Surrogate-model predictions for materials that may not exist:

Calculations on Na<sub>2</sub>Li<sub>4</sub>Dy<sub>2</sub>AsP<sub>3</sub> [P-3m1] with ML-r2SCAN yield a conduction-band effective mass parallel to the ab plane of 0.38 m0.

Calculations on Ag5AlSn2 [I4/mcm] with ML-r2SCAN yield a cohesive energy of the solid of 2.96 eV/atom.

With ML-r2SCAN, we obtain for Pt<sub>6</sub>Al<sub>2</sub>B [Fm-3m] a −ε<sub>1</sub>/ε<sub>2</sub> at 633 nm of 0.06.

With ML-r2SCAN, we obtain for cesium silicofluoride [P2<sub>1</sub>2<sub>1</sub>2] a maximum phonon gap width Δω<sub>max</sub> of 144 1/cm.

With ML-r2SCAN with HSE06 band edges, we obtain for interstitial S in CdMg<sub>3</sub>S<sub>4</sub> [P-43m] (at the defect's most favorable μ limit) (remark: further charges may be stable) a formation energy in the +2 charge state with the Fermi level at the valence band maximum of 0.57 eV.

Calculations on La2ZnPtO6 [C2/m] with ML-r2SCAN+U yield a net magnetization of 0.000 μ_B/atom.

Calculations on BaCu<sub>2</sub>Se<sub>2</sub> [P-3m1] with ML-r2SCAN yield a density-of-states mass m<sub>d</sub>* for holes of 1.23 m0.

With ML-r2SCAN, we obtain for Pt<sub>2</sub>HfSi [I4/mmm] a ρλ along the worst axis of 26.6 ×10⁻¹⁶ Ω m².